Estimates for ideal, clean interfaces

{"compound": "Tm(0001) on top of SrMg(110)", "method": "estimated r2SCAN+rVV10", "interfacial work of separation [J m⁻²]": 1.6}
{"compound": "TiN(001)/NaTaO₃(120) interface", "method": "estimated r2SCAN+rVV10", "remark": "this method failed a lab check: a work of adhesion's change between two substrates", "interfacial work of separation [J m⁻²]": 0.9}
{"compound": "Re(0001)/LiGaO₂(100) interface", "method": "estimated r2SCAN+rVV10", "remark": "this method failed a lab check: a work of adhesion's change between two substrates", "interfacial work of separation [J m⁻²]": 2}
{"compound": "Mo₂N(100) on top of NbRu(111)", "method": "estimated r2SCAN+rVV10", "interfacial work of separation [J m⁻²]": 4.3}
{"compound": "Au(001) on TiO2(100) (rutile structure)", "method": "estimated r2SCAN+rVV10", "remark": "this method failed a lab check: a work of adhesion's change between two substrates", "interfacial work of separation [J m⁻²]": 0.5}
{"compound": "Ir(110) on top of BiO₂(100)", "method": "estimated r2SCAN+rVV10", "remark": "this method failed a lab check: work of separation", "interfacial work of separation [J m⁻²]": 2.2}
{"compound": "fcc Co(100) on top of KPrS₂(101̄4)", "method": "estimated r2SCAN+rVV10", "remark": "this method failed a lab check: work of separation", "interfacial work of separation [J m⁻²]": 1.2}
{"compound": "NdSb(100) on top of tetragonal BaTiO₃(100)", "method": "estimated r2SCAN+rVV10", "remark": "this method failed a lab check: work of separation", "interfacial work of separation [J m⁻²]": 1.1}
{"compound": "TmAu(110) on top of Cr(110)", "method": "estimated r2SCAN+rVV10", "interfacial work of separation [J m⁻²]": 2.9}
{"compound": "CoSi(100) on top of Ti₈C₅(011̄2)", "method": "estimated r2SCAN+rVV10", "interfacial work of separation [J m⁻²]": 3.9}
{"compound": "monoclinic HfZrO₄(001) [ferroelectric hafnia (100)] on top of Si₂N₂O(110)", "method": "estimated r2SCAN+rVV10", "interfacial work of separation [J m⁻²]": 2.8}
{"compound": "VN(100) on top of hexagonal GaN(101̄0)", "method": "estimated r2SCAN+rVV10", "remark": "this method failed a lab check: work of separation", "interfacial work of separation [J m⁻²]": 1.6}
{"compound": "Ni₃Sn₄(001) on top of CrSb(0001)", "method": "estimated r2SCAN+rVV10", "interfacial work of separation [J m⁻²]": 1.8}
{"compound": "PtGe(011) on top of BeO(101̄0)", "method": "estimated r2SCAN+rVV10", "remark": "this method failed a lab check: work of separation", "interfacial work of separation [J m⁻²]": 0.6}
{"compound": "ScRh₃(100) on top of ThTe(111)", "method": "estimated r2SCAN+rVV10", "interfacial work of separation [J m⁻²]": 4.3}
{"compound": "Pt(111) on top of Co₂AlSi₂(0001)", "method": "estimated r2SCAN+rVV10", "interfacial work of separation [J m⁻²]": 4.4}